Estimates, from a fitted model

Columns: ML-estimated optical refractive index; ML-estimated band gap [eV]; ML-estimated room-temperature thermal conductivity [W/(m K)]
Dy2Ga4S9, 2.5 2.6 1.58
BaF2(H2O)2, 1.5 7.9 1.39
ZnGdHIn2Se6, 2.7 2.1 1.01
RbKNbYO5, 1.8 4.5 1.55
LiAl(ZrO3)2, 2.0 6.0 4.01
Cs3Pd2Au3F21, 1.6 2.3 0.92
LiYTe2O8, 1.9 3.8 3.19